Properties predicted by machine learning for real and hypothetical materials (not calculations)

ML-r2SCAN+U run on Bi₂InGaO₆ (bismuth indium gallium oxide) (space group Cm, monoclinic) finished: predicted least direct gap slope with log volume = 0.79 eV
ML-r2SCAN+U run on Mn3FeGe2O10 (space group P21) finished: predicted least direct gap slope with log volume = 0.39 eV
ML-r2SCAN+rVV10 run on Ag3GaSiO5 (space group P3) finished: predicted least direct gap slope with log volume = -0.44 eV
ML-r2SCAN+rVV10 run on Hf₁₆SiSn₇O₄₈ (space group P4₂/mnm, tetragonal) finished: predicted least direct gap slope with log volume = -7.48 eV